Machine-learning estimates, not calculations

{"formula": "Ir(111) deposited on Mo2B(101)", "xc": "surrogate r2SCAN+rVV10", "remark": "this method has passed no lab check, and failed one on pairs that react", "reversible work per unit area to separate the interface into two free surfaces [J/m^2]": 5.18}
{"formula": "film of P4/mmm CuAu(101) on I-42m V3S(101)", "xc": "surrogate r2SCAN+rVV10", "work per unit area to separate the interface into two free surfaces [J/m^2]": 2.78}
{"formula": "P63/mcm Ta5N6(10-10) on Pm-3m RuAl(100)", "xc": "surrogate r2SCAN+rVV10", "work per unit area to separate the interface into two free surfaces [J/m^2]": 4.73}
{"formula": "film of Pm-3m CuAu3(111) on Fd-3m LiGa(111)", "xc": "surrogate r2SCAN+rVV10", "work per unit area to separate the interface into two free surfaces [J/m^2]": 1.82}
{"formula": "film of P-3m1 BaMg2As2(10-11) on Fm-3m Ar(100)", "xc": "surrogate r2SCAN+rVV10", "work per unit area to separate the interface into two free surfaces [J/m^2]": 0.11}
{"formula": "film of P4/mbm V3B2(201) on P6/mmm LaGa2(10-11)", "xc": "surrogate r2SCAN+rVV10", "work per unit area to separate the interface into two free surfaces [J/m^2]": 2.77}
{"formula": "film of P-3m1 PtTe2(0001) on Fm-3m CoO(100)", "xc": "surrogate r2SCAN+rVV10", "remark": "this method failed a lab check: work of separation", "work per unit area to separate the interface into two free surfaces [J/m^2]": 0.69}
{"formula": "Pt(111) on InTaO4(010) (wolframite structure)", "xc": "surrogate r2SCAN+rVV10", "remark": "this method failed a lab check: a work of adhesion's change between two substrates", "reversible work per unit area to separate the interface into two free surfaces [J/m^2]": 1.31}
{"formula": "film of P42/n Zr3Si(100) on Pm-3m NdCd(100)", "xc": "surrogate r2SCAN+rVV10", "work per unit area to separate the interface into two free surfaces [J/m^2]": 2.84}
{"formula": "film of Pnma PtGe(001) on Fm-3m Au(100)", "xc": "surrogate r2SCAN+rVV10", "work per unit area to separate the interface into two free surfaces [J/m^2]": 2.26}
{"formula": "film of Fm-3m Rh(110) on P42/mnm SnO2(110)", "xc": "surrogate r2SCAN+rVV10", "remark": "this method failed a lab check: work of separation", "work per unit area to separate the interface into two free surfaces [J/m^2]": 1.83}
{"formula": "film of P4/mmm MnPt(101) on Cmc21 Al4CO4(010)", "xc": "surrogate r2SCAN+rVV10", "remark": "this method failed a lab check: work of separation", "work per unit area to separate the interface into two free surfaces [J/m^2]": 1.25}